At the ML-HSE06 level, O8 Sr1 Ta2 Ti1 (C2/m, no. 12) shows a refraction index of 1.94.
At the ML-r²SCAN and r²SCAN+rVV10 level, I6 Pa1 Tl1 (C2/m, no. 12) shows a refraction index of 2.17.
According to ML-HSE06, Ca18 O28 Si5 (P2<sub>1</sub>2<sub>1</sub>2, no. 18) has a refraction index of 1.73.
At the ML-r²SCAN, of the electrons alone, at long wavelengths level, HGaO2 (P1) shows a refraction index of 1.80.
According to ML-HSE06, Fe5 Mg3 O22 P2 Sb1 Si2 (P1, no. 1) has a refraction index of 1.87.
According to ML-r2SCAN, Se5 Ta2 (C2/c, no. 15) has a refraction index of 3.81.
At the ML-r2SCAN level, N2 Sc1 Y1 (R-3m, no. 166) shows a refraction index of 3.19.
At the ML-r²SCAN and HSE06 level, Cu2Nb2O7 (P-1) shows a refraction index of 2.09.
At the ML-HSE06 level, V2O5 (Cmcm) shows a refraction index of 2.04.
At the ML-r2SCAN level, Cs1 F1 (Fm-3m, no. 225) shows a refraction index of 1.499.
According to ML-r²SCAN and r²SCAN+rVV10, F1 H2 I1 Mg2 O2 (Fdd2, no. 43) has a refraction index of 1.68.
At the ML-HSE06 level, F2 Pd1 (Fm-3m, no. 225) shows a refraction index of 1.86.
According to ML-HSE06, P2O5 (C2/m) has a refraction index of 1.588.
At the ML-r²SCAN+U and HSE06 level, V2SnO4 (Fd-3m) shows a refraction index of 2.27.
According to ML-r²SCAN, of the electrons alone, at long wavelengths, Ba1 Se5 Si2 (I-42d, no. 122) has a refraction index of 2.30.
According to ML-HSE06, of the electrons alone, at long wavelengths, Ag1 S8 Se2 Tl1 (C2/m, no. 12) has a refraction index of 2.54.
At the ML-r²SCANh, of the electrons alone, at long wavelengths level, La2BaO4 (I4/m) shows a refraction index of 1.93.
According to ML-r²SCAN and r²SCAN+rVV10, Be3MgTe4 (Cmmm) has a refraction index of 2.68.
At the ML-r²SCAN, of the electrons alone, at long wavelengths level, Al1 Cd2 K1 Te4 (Pmn2<sub>1</sub>, no. 31) shows a refraction index of 2.45.
According to ML-r²SCAN+U and HSE06, Ba1 Mn1 O6 S1 (P312, no. 149) has a refraction index of 1.95.
According to ML-r2SCAN, O20 Sb12 Ti1 (I23, no. 197) has a refraction index of 2.33.
According to ML-r²SCANh, of the electrons alone, at long wavelengths, Ca1 O2 Y1 (R-3m, no. 166) has a refraction index of 2.68.
According to ML-r²SCAN+U and HSE06, Ca1 F5 Pb1 (C2/c, no. 15) has a refraction index of 1.534.
According to ML-r²SCAN, of the electrons alone, at long wavelengths, H1 O2 P1 (P2<sub>1</sub>, no. 4) has a refraction index of 1.587.
According to ML-HSE06, La1 Se2 Tl1 (R-3m, no. 166) has a refraction index of 2.64.
According to ML-HSE06, Fe5 Ge3 O12 (Fdd2, no. 43) has a refraction index of 2.07.
At the ML-r²SCAN, of the electrons alone, at long wavelengths level, Ce1 O16 Sn1 Th6 (F-43m, no. 216) shows a refraction index of 2.20.
At the ML-HSE06 level, Br4 C3 Cl2 F6 (P-1, no. 2) shows a refraction index of 1.582.
At the ML-r2SCAN level, Ge2 Se6 Sn1 (Immm, no. 71) shows a refraction index of 2.61.
According to ML-HSE06, Ag2Sc2SnS6 (C2/m) has a refraction index of 2.56.
At the ML-r2SCAN level, RaAgSeF (Cmme) shows a refraction index of 2.24.
At the ML-r2SCAN level, RaSr2Sb2 (P-3m1) shows a refraction index of 2.60.